Rough figures, taken from calculations and perturbed at random

monoclinic HfO2 (space group P21/c), lutetium in place of one hafnium atom paired with the oxygen vacancy / approximate HSE06 / binding energy (positive if they attract) (Lu_Hf(-1) + v_O(+2) → Lu_Hf–v_O(+1)): 0.64 eV